Surrogate-model predictions

compound; space group; case; method; result
diamond-cubic Ge; Fd-3m; nearest-neighbour configuration of interstitial Cr and Li at an interstitial site; ML-predicted HSE06; binding energy associated with Cr_i(0) + Li_i(+1) → Cr_i–Li_i(+1) 0.41 eV
4H-SiC; -; nearest-neighbor pair of an extra, interstitial Co atom and Ge on the Si site; surrogate HSE06; binding energy, neutral complex from neutral partners 0.04 eV
cubic diamond (C); -; nearest-neighbor pair of palladium on the carbon site and arsenic at a carbon site; surrogate HSE06; binding energy (positive if they attract) (As_C(+1) + Pd_C(-2) → As_C–Pd_C(-1)) 3.2 eV
zinc-blende GaP; -; Se-on-P substitution and substitutional Si on the P site side by side; ML-predicted HSE06; energy gain upon Se_P(+1) + Si_P(-1) → Se_P–Si_P(0) 0.32 eV
zinc-blende InP; -; substitutional Ga on the P site directly beside a single Fe atom replacing In; ML-predicted HSE06; binding energy of the complex formed via Fe_In(0) + Ga_P(0) → Fe_In–Ga_P(0) 0.89 eV
monoclinic ZrO2; -; O_i interstitial beside Al at a Zr site; ML-estimated HSE06; complex binding energy for total charge -1 0.55 eV
monoclinic Ga2O3; -; complex of Ba on the Ga site and Mg substituting for Ga; ML-HSE06; binding energy with the Fermi level at mid-gap -0.31 eV
wurtzite GaN; -; nearest-neighbour pair of Nb occupying one Ga site and Hf occupying one Ga site; ML-predicted HSE06; association energy for Hf_Ga(+1) + Nb_Ga(0) → Hf_Ga–Nb_Ga(+1) 0.33 eV
2H-AlN; -; nearest-neighbour configuration of P occupying one N site and interstitial K; ML-estimated HSE06; binding energy (Fermi level at mid-gap) 0.17 eV
litharge-type SnO; -; V_O-C_i complex; ML-predicted HSE06; binding energy (Fermi level at the valence band's top) 1 eV
bixbyite Y2O3; -; interstitial Cu next to interstitial Na; estimated HSE06; binding energy (positive if they attract) (between neutral defects) 1.33 eV
InGaZnO4; P2/m; Mg on Ga's site next to interstitial vanadium (V, which isn't a vacancy), an ordered alloy; surrogate HSE06; complex binding energy (positive = bound) for Mg_Ga (q = -1) + vanadium_i (q = +3) → (Mg_Ga–vanadium_i) (q = +2) 1.52 eV
HfSiO4; I41/amd; substitutional Ti on the Hf site as a nearest neighbour of the W-on-Si substitution; ML-estimated HSE06; association energy for Ti_Hf(-1) + W_Si(0) → Ti_Hf–W_Si(-1) 0.41 eV
bixbyite In2O3; Ia-3; Sr on the In sublattice and Nb at a site normally held by In on neighbouring sites; ML-estimated HSE06; binding energy (positive if they attract) (Nb_In(+2) + Sr_In(-1) → Nb_In–Sr_In(+1)) 1 eV
HfZrO4; Pc; Sc_Hf-Y_Hf complex, an ordered alloy; estimated HSE06; defect-pair binding energy for Sc_Hf(0) + Y_Hf(0) → Sc_Hf–Y_Hf(0) 0.9 eV
rutile GeO2; -; nearest-neighbour configuration of the H_i defect and one H atom in an interstitial position; surrogate HSE06; binding energy (positive if they attract) (H_i(+1) + H_i(+1) + 2 e⁻ → H_i–H_i(0)) 0.23 eV